These notes report only estimates from a machine-learned model of what the named methods would give, not calculations or measurements. Some random noise has been added.

Result for the nearest-neighbour pair of an extra Ni atom between lattice sites and the H_C substitutional defect in 3C-SiC, ML-estimated HSE06 level, neutral-pair binding energy (positive when the pair is more stable than its separate neutral parts): 4.12 eV.
Modelling the N2Zn2V complex in Ge (Fd-3m) (remark: all defects neutral) with ML-estimated HSE06, one finds that the overall binding energy is 5.4 eV.
ML-estimated r2SCAN | a film of Ni(001) on HfO2(101) (tetragonal zirconia structure) with a sheet density of 4.5e14 C atoms per cm² at the interface (remark: not checked against measurements) | relaxed work of adhesion | about 0.9 J/m2
Entry for substitutional Ge at the boundary between Si(110) and a film of In (body-centred tetragonal) (remark: an idealized interface): ML-estimated r2SCAN segregation energy (negative when the best interface site is more stable than a site inside the semiconductor) = -0.1 eV.
Note that the ML-estimated HSE06 defect-defect binding energy for interstitial Ti and an extra Pt atom between lattice sites side by side in silicon (remark: all defects neutral) is 1.2 eV.
For the nearest-neighbour pair of one Cu atom in place of a host Ce atom and Zn substituting for Ce in CeO2, the binding energy (energy released when two neutral defects form a neutral pair) at the ML-estimated HSE06 level of theory is about 0.67 eV.
In ML-estimated HSE06, the pair dissociation energy (energy needed to split the neutral pair into isolated neutral defects) associated with Sb on the Si sublattice next to a single Cr interstitial in SiGe (F-43m) is -0.3 eV.
The ML-estimated HSE06 number for the binding energy (cost of moving the two defects far apart, all species neutral) of the nearest-neighbour configuration of the Na interstitial and interstitial Sc in silicon is 0.9 eV.
The table lists the ML-estimated HSE06 neutral binding energy (referenced to the two isolated neutral defects, positive if pairing is favoured) for SiGe (F-43m) containing C substituting for Ge and Br occupying one Si site as nearest neighbours as about 1.5 eV.
The ML-estimated HSE06 number for the binding energy (drop in energy from two distant neutral defects to one neutral pair) of the nearest-neighbour configuration of an extra Zr atom between lattice sites and the Pt_Ge substitutional defect in SiGe, ordered as zinc blende (the real alloy is random) is 2.0 eV.
The ML-estimated r2SCAN+rVV10 prediction for the relaxed adhesion energy (work per area to split the interface, minimized over which surface keeps the impurity) of Rh(111) on Pt-ended delafossite-type PtCoO2(0001) with Cl at a dose of 4.2e14 cm^-2 where the two meet (remark: this method has passed no lab check, and failed one on pairs that react) is 2.2 J/m2.
For a substitutional Zn atom at the interface that Si(110) forms with NiGe (remark: an idealized interface), we find the ML-estimated r2SCAN segregation energy (dopant energy at the best interface site minus that inside the semiconductor) to be -1.7 eV.
Here the defect-pair binding energy for a complex of a single Cd atom replacing Mg and interstitial Ni at nearest-neighbour separation in rock-salt MgO (remark: all defects neutral) is given by ML-estimated HSE06 as 1.2 eV.
We consider Sb(0001) on B-ended aluminium diboride-type ScB2(11-21) with 6.7 atoms/nm² of S between them (remark: this method has passed no lab check, and failed one on pairs that react), for which the ML-estimated r2SCAN+rVV10 interfacial work of separation (both surfaces relaxed, impurity retained by the one that binds it more strongly) is 0.43 J/m2.
